Estimates, from a fitted model

For each compound: ML-estimated band gap [electron-volts]; ML-estimated bulk modulus [gigapascals]; ML-estimated enthalpy of formation [eV atom⁻¹]
Bi₀.₂Al₁.₈O₃ (bismuth aluminum oxide) | 5.30, 192, -3.2
Sr₂V₄(TeO₆)₃ | 2.53, 56, -2.2
In₂TeSe₂ | 1.58, 20.5, -0.56
Sr₀.₁CaZn₁.₉N₂ (strontium calcium zinc nitride) [P3̄m1] | 1.93, 124, -0.62
FeSbSe | 0.26, 101, -0.28
B₂H₁₈Mg₃O₂₀V₂ [P1̄] | 3.65, 40.5, -1.7
NaNbCu₂Te₄ (sodium niobium copper telluride) | 1.34, 17.5, -0.45
RbCu₃Pt₂O₆ (rubidium copper platinum oxide) [C2/c] | 1.05, 70, -0.8
KMn₀.₈₅Li₀.₁₅As (potassium manganese lithium arsenide) | 0.78, 29.6, -0.59
Ba2.55Ca0.45GeS5 [Pnma] | 3.00, 40.9, -1.8
Li₀.₄K₀.₆AsSe₂ | 1.71, 17.9, -0.65
Zn₀.₉₃Ni₀.₀₇Se (zinc nickel selenide) | 2.37, 61, -0.80
Co₀.₂₈Ni₀.₇₂TiO₃ (cobalt nickel titanium oxide) | 2.28, 185, -2.5
LiGaBr3 | 3.96, 17.3, -1.3
Na₂Zn₄Hg₃S₈ (sodium zinc mercury sulfide) | 2.20, 50.0, -0.76
Ta₂S₈Cl | 1.58, 21.5, -0.75